Approximate values from a learned model for materials that may not exist:

When Cu₃Al(001) [Pmmn] on top of HfO₂(100) [P4₂/nmc], fit 3 is calculated with ML-r2SCAN+rVV10 with HSE06 band edges (remark: this method failed a lab check), the electron injection barrier is 2.2 eV.